Surrogate-model predictions

Compound  Method  Remark  Work of separation W_sep [J/m^2]
I4/mcm CoSn2(100)/Pm-3n V3Sb(110) interface  ML-predicted r2SCAN+rVV10  -  4.12
P4/mbm YB4(100)/Pnma Pt2Ge3(100) interface  ML-predicted r2SCAN+rVV10  -  2.67
Cmcm CrB(010)/Pnma ZrPtGe(001) interface  ML-predicted r2SCAN+rVV10  -  4.35
Pmn21 Cu3AsS4(110) on Immm Na2PtO2(010)  ML-predicted r2SCAN+rVV10  -  0.8
TiN(001) on Sr-ended SrSnO3(010) (orthorhombic perovskite structure)  ML-predicted r2SCAN+rVV10  this method failed a lab check: a work of adhesion's change between two substrates  1.17
P6_3/mmc Lu(10-11)/P6_3/mmc K3Sb(0001) interface  ML-predicted r2SCAN+rVV10  this method failed a lab check: work of separation  0.66
Fd-3m Bi2Ru2O7(110)/Pa-3 MgTe2(110) interface  ML-predicted r2SCAN+rVV10  this method failed a lab check: work of separation  1.4
Pm-3m HfRu(100)/Im-3m Fe(110) interface  ML-predicted r2SCAN+rVV10  -  4.36
Pa-3 MgTe2(110)/F-43m InP(110) interface  ML-predicted r2SCAN+rVV10  -  0.64
Rh(001) on IrO2(101) (rutile structure)  ML-predicted r2SCAN+rVV10  this method has passed no lab check, and failed one on pairs that react  3.36
Fm-3m Cu(111) on Im-3m Nb(111)  ML-predicted r2SCAN+rVV10  -  3.27
P6_3/mmc Sm(0001)/I4/mmm BaO2(110) interface  ML-predicted r2SCAN+rVV10  this method failed a lab check: work of separation  4.24
R-3m BaSiF6(11-20)/P-1 In4Sn3O12(001) interface  ML-predicted r2SCAN+rVV10  -  0.41
V(110) bonded to Sr2TiO4(001)  ML-predicted r2SCAN+rVV10  this method failed a lab check: a work of adhesion's change between two substrates  1.59
P2_1/c Co2Al9(001)/I4/mmm Dy2O2Te(101) interface  ML-predicted r2SCAN+rVV10  this method failed a lab check: work of separation  1.48
R-3m Pt2Te3(0001)/Pm-3m ScAl3(100) interface  ML-predicted r2SCAN+rVV10  -  1.09
Cmc2_1 WP2(010)/Immm LiC(101) interface  ML-predicted r2SCAN+rVV10  this method failed a lab check: work of separation  0.41
I4/mmm Gd2BiO2(001) on Fm-3m SrS(100)  ML-predicted r2SCAN+rVV10  this method failed a lab check: work of separation  0.91
P6_3mc GaN(10-10)/Pnma LaAsTe(101) interface  ML-predicted r2SCAN+rVV10  -  0.69
Fm-3m Ag(100) on C2/m Sc2Si2O7(010)  ML-predicted r2SCAN+rVV10  this method failed a lab check: work of separation  0.77
P4/mmm MnGa(001) on Pm-3m CsHgF3(100)  ML-predicted r2SCAN+rVV10  this method failed a lab check: work of separation  3.32
Ag(111) bonded to K-terminated KMgF3(001)  ML-predicted r2SCAN+rVV10  this method failed a lab check: a work of adhesion's change between two substrates  0.28
P6/mmm HfB2(11-20)/R-3c TeO3(01-12) interface  ML-predicted r2SCAN+rVV10  this method failed a lab check: work of separation  5.45
C2/c Li3TaO4(001)/Ima2 Sr2In2O5(100) interface  ML-predicted r2SCAN+rVV10  -  1.56